crystal, symmetry, case, method, remark, "defect formation energy E_f (EF at midgap, most favorable chemical potentials) [eV]"
CaZnS2, P63mc, Br on S's site, "an ML model of the study of a defect (r2SCAN, against HSE06's band edges)", further charges may be stable, 0.10